Estimated by a model fitted to DFT

An extra Be atom between lattice sites and Cl occupying one N site on neighbouring sites in zinc-blende BN was studied in surrogate HSE06 (remark: shallow levels aren't counted), where its +2/+1 charge-state transition energy above the VBM equals 4.66 eV.

The Zr_Si substitutional defect next to a single Y atom replacing Si in β-Si3N4 was studied in ML-predicted HSE06 (remark: shallow levels aren't counted), where its thermodynamic 0/-1 level above the valence band equals 0.99 eV.

W on Al's site next to Y on Al's site in wurtzite AlN was studied in ML-predicted HSE06, where its defect-pair binding energy for W_Al(+3) + Y_Al(0) → W_Al–Y_Al(+3) equals 0.06 eV.

Within ML-estimated HSE06, the F_i-Ni_i pair in diamond cubic Si [Fd-3m] is found to have a binding energy (positive if they attract) (F_i(+1) + Ni_i(0) → F_i–Ni_i(+1)) of 0.21 eV.

The F_O-Hf_Zr pair in ZrSiO4 [I41/amd] was studied in ML-predicted HSE06, where its binding energy with the Fermi level at the valence band's top equals -0.01 eV.

Within estimated HSE06, interstitial Cu next to interstitial Ni in α-Al2O3 [R-3c] is found to have a binding energy (positive if they attract) (Cu_i(+1) + Ni_i(0) → Cu_i–Ni_i(+1)) of 0.57 eV.

P_Mo bound to a nearest-neighbour Mo vacancy in Mo [Im-3m] (bcc) was studied in ML-r2SCAN, where its migration enthalpy equals 1.45 eV.

F substituting for O in the first coordination shell of interstitial Cr in rutile TiO2 was studied in surrogate HSE06, where its complex binding energy, F_O(0) + Cr_i(0) → F_O–Cr_i(0) equals 0.15 eV.

S migration by the interstitial mechanism in C [Fd-3m] (diamond-cubic, charge +2) was studied in ML-HSE06, where its migration enthalpy equals 2.28 eV.

The +2 state of Be atom at an interstitial site in zinc-blende GaSb was studied in surrogate r2SCAN, where its hopping barrier for long-range diffusion equals 0.5 eV.

The +2 state of vacancy-assisted S on Si sites (with V_Si) in SiC (4H) was studied in estimated HSE06, where its long-range migration barrier equals 6.34 eV.

Within ML-predicted HSE06, Ti on the Ga site beside N substituting for As in zinc-blende GaAs is found to have a binding energy for E_F pinned at mid-gap of 0.32 eV.

Re on the Ga sublattice paired with the Ge-on-Ga substitution at nearest-neighbour distance in monoclinic Ga2O3 was studied in estimated HSE06 (remark: shallow levels aren't counted), where its +3/+2 ionization level above the VBM equals 2.2 eV.

Within ML-predicted HSE06, a nearest-neighbor pair of La replacing a Zn atom and Fe on the Zn site in zinc-blende ZnSe is found to have a binding energy of the pair in charge state +1 of 0.17 eV.

Bi in interstitial configuration in the +3 charge state in SiO2 [P3221] (α-quartz) was studied in ML-predicted r2SCAN, where its migration barrier equals 0.65 eV.

The Cl_O-O_Zn complex in wurtzite ZnO [P63mc] was studied in surrogate HSE06, where its binding energy (positive if they attract) (Cl_O(+1) + O_Zn(+1) → Cl_O–O_Zn(+2)) equals 0.5 eV.

Within ML-predicted DFT (r2SCAN), interstitial vanadium diffusion in CdTe (q=0) is found to have a migration barrier of 0.81 eV.

Sr interstitial carrying total charge +2 in quartz-type GeO2 was studied in ML-r2SCAN, where its migration energy equals 0.41 eV.

An interstitial Na atom and Be on the Ce sublattice on neighbouring sites in fluorite CeO2 was studied in ML-predicted HSE06 (remark: shallow levels aren't counted), where its ε(+1/0) − E_V equals 1.14 eV.

Within ML-HSE06, O occupying one Zr site with a single Ca atom replacing Zr as its nearest neighbour in monoclinic ZrO2 (remark: shallow levels aren't counted) is found to have a -1/-2 charge-state transition energy above the VBM of 1.88 eV.

Within ML-estimated r2SCAN, Br in interstitial configuration carrying total charge -1 in LiTaO3 (rhombohedral) is found to have a migration energy of 1.11 eV.

Within ML-HSE06, K on Zn's site next to Na on Zn's site in ZnTe [F-43m] (remark: shallow levels aren't counted) is found to have a thermodynamic charge transition level (-1/-2) from the valence band of 0.43 eV.

An interstitial H atom paired with one Zn atom in place of a host Be atom at nearest-neighbour distance in α-BeO was studied in estimated HSE06 (remark: shallow levels aren't counted), where its ε(-1/-3) − E_V equals 9.06 eV.

Within ML-predicted r2SCAN, Se migration by the vacancy mechanism in AlAs [F-43m] (zinc-blende, on As's site, paired with a vacancy of As, charge 0) is found to have a migration barrier of 2.65 eV.